* Nb11Mn16N28 (R-3m, No. 166): ML-r2SCAN meta-GGA net spin moment 0.00 μ_B/atom
* CaY3Cu2Sb3O3 (P4/nmm): ML-r2SCAN meta-GGA lattice vibrational free energy at 1000 K -378 meV per atom